# Properties predicted by machine learning for real and hypothetical materials (not calculations)

A N self-interstitial (Nᵢ) in lanthanum nitride (LaN) in Fm3̄m, no. 225 was studied in ML-HSE (remark: further charges may be stable), where its transition level above valence band (0/-1) equals 0.63 eV.